1. hexagonal SrAgP(10-10)/monoclinic Al₂O₃(100) heterojunction: ML-r2SCAN+rVV10 with HSE06 band edges valence band discontinuity ΔEv (positive if higher in the film) 4.60 eV
2. junction between PbZrO₃ and NaSbO₃ grown on YGaO₃(001): an ML model of a dielectric-dependent hybrid with spin–orbit coupling (remark: this method failed a lab check) conduction band discontinuity ΔEc (positive if higher in the second layer) -1.43 eV
3. rhombohedral Rh₂Ge₃S₃ [R-3]: ML-DFT-r2SCAN static k value 19.1
4. cubic HfTaZn₄ [F-43m], (311) slab: ML-DFT-r2SCAN E_vac − EF 4.15 eV
5. orthorhombic Sr₃Bi₂O [Cmcm], (011) slab: ML-DFT-r2SCAN E_surf 0.53 J/m²
6. Si₀.₄₉La₀.₃₇Al₀.₁₄O₁.₇₅ glass: ML-DFT-HSE06 (remark: a learned potential made the glass) estimated band gap including tail states 5.74 eV
7. orthorhombic Y₅GaTe₈ [Aem2]: ML-r2SCAN+rVV10 average electron effective mass 0.44 m₀
8. Te₀.₇₉As₀.₁₃Al₀.₀₈ glass: ML-r2SCAN with HSE06's shift (remark: a learned potential made the glass; this method failed a lab check) estimated Tauc band gap 0.65 eV